Output of a DFT surrogate for possibly hypothetical materials.

PrGaN2 (P-4m2) | ML-HSE06 hybrid DFT (remark: 4f levels left out) | predicted VBM–CBM gap: 1.55 eV